Estimates from a network trained on simulations for known or invented materials (not simulated directly)

When LaAl₇V₁₆ (P6₃/mmc, #194) is calculated with ML-r2SCAN, the ρλ is 25.2 ×10⁻¹⁶ Ω m².

When WAl₄Pt (F-43m, #216) is calculated with ML-r2SCAN, the ρλ is 24.4 ×10⁻¹⁶ Ω m².

We ran ML-r²SCAN+rVV10 on Sr₂Sb (R-3m, #166) and found that its ρλ is 82 ×10⁻¹⁶ Ω m².

When BaPd₂P₃ (P2₁/c, #14) is calculated with ML-r2SCAN, the ρλ is 76 ×10⁻¹⁶ Ω m².

We ran ML-r2SCAN on Co4SiSb2 (I4/mcm) and found that its ρλ is 21.0 ×10⁻¹⁶ Ω m².

When Hf₂Ni₉Zn (P4/mmm, #123) is calculated with ML-r2SCAN, the ρλ is 22.5 ×10⁻¹⁶ Ω m².

We ran ML-r2SCAN on W₂Ni₆Ru (C2/m, #12) and found that its ρλ is 12.5 ×10⁻¹⁶ Ω m².

We ran ML-r2SCAN on SrMg₆Bi₂ (P4/mmm, #123) and found that its ρλ is 20.9 ×10⁻¹⁶ Ω m².

When Mo3NiB3 (Cmcm) is calculated with ML-r2SCAN, the ρλ is 14.6 ×10⁻¹⁶ Ω m².

When Gd2Ga4Fe17Pd (Amm2) is calculated with ML-r2SCAN, the ρλ is 20.1 ×10⁻¹⁶ Ω m².

We ran ML-r2SCAN on MnRh₄ZnGa₂ (P4/mmm, #123) and found that its ρλ is 15.3 ×10⁻¹⁶ Ω m².

When Mn2ZnAg16PdRh2 (Cm) is calculated with ML-r2SCAN, the ρλ is 17.0 ×10⁻¹⁶ Ω m².

When Ba₃Sr₂Mg₃Cd₄Ge₆ (P-3m1, #164) is calculated with ML-r2SCAN, the ρλ is 217 ×10⁻¹⁶ Ω m².

We ran ML-r2SCAN on ErCu8Al4 (I4/mmm) and found that its ρλ is 13.4 ×10⁻¹⁶ Ω m².

We ran ML-r2SCAN on Ta₂FeNi₁₆ (I4/mmm, #139) and found that its ρλ is 16.9 ×10⁻¹⁶ Ω m².

We ran ML-r2SCAN on Pd2Pt4AuGa3 (P-4m2) and found that its ρλ is 14.2 ×10⁻¹⁶ Ω m².

When FeNiBi₃Sb₂O₁₄ (Pm, #6) is calculated with ML-r²SCAN+U, the ρλ is 166 ×10⁻¹⁶ Ω m².

When Ta3MgB3 (Cmcm) is calculated with ML-r2SCAN, the ρλ is 21.0 ×10⁻¹⁶ Ω m².

We ran ML-r2SCAN on ScCu₂Au (Pmmn, #59) and found that its ρλ is 13.2 ×10⁻¹⁶ Ω m².

We ran ML-r2SCAN on Sc₆Eu₂N (C2/c, #15) and found that its ρλ is 58.4 ×10⁻¹⁶ Ω m².

We ran ML-r2SCAN on La₂CoPd₃Al₄ (P-6m2, #187) and found that its ρλ is 20.0 ×10⁻¹⁶ Ω m².

We ran ML-r2SCAN on NbMnCoZn (F-43m) and found that its ρλ is 20.6 ×10⁻¹⁶ Ω m².

When ZrAuGaGe (Pmmm, #47) is calculated with ML-r2SCAN, the ρλ is 12.6 ×10⁻¹⁶ Ω m².

When MgPtZn (Cmcm) is calculated with ML-r2SCAN, the ρλ is 11.8 ×10⁻¹⁶ Ω m².

We ran ML-r2SCAN on Sr₂PtCu₃Ga₄ (Pmma, #51) and found that its ρλ is 14.7 ×10⁻¹⁶ Ω m².

When Ba₃Ag₂In₉ (Immm, #71) is calculated with ML-r2SCAN, the ρλ is 30.9 ×10⁻¹⁶ Ω m².

When La₄CuAl₃ (Pmm2, #25) is calculated with ML-r2SCAN, the ρλ is 26.9 ×10⁻¹⁶ Ω m².

We ran ML-r²SCAN+rVV10 on PrPtBi₂ (P4/nmm, #129) and found that its ρλ is 16.4 ×10⁻¹⁶ Ω m².

When Sm₂SbIr₂ (Immm, #71) is calculated with ML-r2SCAN, the ρλ is 18.9 ×10⁻¹⁶ Ω m².

When Ca2Pd2Bi (P4/mbm) is calculated with ML-r2SCAN, the ρλ is 18.5 ×10⁻¹⁶ Ω m².

When TaTiSi₃ (Cmcm, #63) is calculated with ML-r2SCAN, the ρλ is 20.0 ×10⁻¹⁶ Ω m².

We ran ML-r2SCAN on Mg₁₂In₁₄NiAu₃₄ (P-6m2, #187) and found that its ρλ is 15.2 ×10⁻¹⁶ Ω m².